Estimated by a model fitted to DFT

Compound & Functional & Remark & Result \\
\hline
hexagonal Cr$_2$AlC(10-10)/hexagonal PtSn(10-10) stack & surrogate r2SCAN+rVV10 & - & work of interfacial separation 1.67 J/m² \\
film of V(110) on RuSi(110) (caesium chloride structure) & surrogate r2SCAN+rVV10 & this method has passed no lab check, and failed one on pairs that react & work of separation (WoS) 4.65 J/m² \\
cubic AuZn(110)/rhombohedral AlF$_3$(01-12) stack & surrogate r2SCAN+rVV10 & this method failed a lab check: work of separation & work of interfacial separation 0.37 J/m² \\
tetragonal SrGa$_4$(103)/cubic KCl(100) stack & surrogate r2SCAN+rVV10 & this method failed a lab check: work of separation & work of interfacial separation 0.36 J/m² \\
Fm-3m PbS(100) on Fm-3m PbF2(111) & surrogate r2SCAN+rVV10 & - & work of interfacial separation 0.38 J/m² \\
orthorhombic Ti$_6$Ge$_5$(010)/trigonal CaMg$_2$N$_2$(0001) stack & surrogate r2SCAN+rVV10 & this method failed a lab check: work of separation & work of interfacial separation 1.85 J/m² \\
cubic MgAg(110)/tetragonal TaP(103) stack & surrogate r2SCAN+rVV10 & - & work of interfacial separation 1.84 J/m² \\
Im-3m Nb(110) on P4/mmm FePt(100) & surrogate r2SCAN+rVV10 & - & work of interfacial separation 5.25 J/m² \\
Pbcn Mo2C(111) on Fd-3m Gd2Ti2O7(110) & surrogate r2SCAN+rVV10 & this method failed a lab check: work of separation & work of interfacial separation 1.65 J/m² \\
cubic SrMg(111)/hexagonal Co(10-10) stack & surrogate r2SCAN+rVV10 & - & work of interfacial separation 2.66 J/m² \\
fcc Cu(110)/δ-NbN(100) stack & surrogate r2SCAN+rVV10 & - & work of interfacial separation 1.99 J/m² \\
cubic TmMg(100)/TaN(10-11) (P-6m2) stack & surrogate r2SCAN+rVV10 & - & work of interfacial separation 3.51 J/m² \\
P6/mmm BaAg5(11-21) on Fm-3m ZrB12(100) & surrogate r2SCAN+rVV10 & - & work of interfacial separation 2.09 J/m² \\
tetragonal W$_5$Si$_3$(110)/tetragonal AlInP$_2$(112) [zincblende (110)] stack & surrogate r2SCAN+rVV10 & this method failed a lab check: work of separation & work of interfacial separation 2.44 J/m² \\
rhombohedral PdCoO$_2$(01-12)/cubic Ge(110) stack & surrogate r2SCAN+rVV10 & this method failed a lab check: work of separation & work of interfacial separation 1.63 J/m² \\
cubic NiMnSb(111)/tetragonal TiH$_2$(101) stack & surrogate r2SCAN+rVV10 & - & work of interfacial separation 2.33 J/m² \\